an ML model of a learned potential gives glassy Ge0.54Al0.22Sc0.16Y0.08O1.77 a dens. of 3.7 g/cm3.
an ML model of a learned potential predicts that amorphous Sb13Ge9Se60Te18 has a dens. of 4.8 g/cm3.
an ML model of a learned potential gives glassy Al0.53Mg0.34Si0.13O1.395 a dens. of 2.8 g/cm3.
an ML model of a learned potential gives amorphous Al60Ti27As10Ta3 oxide a dens. of 3.7 g/cm3.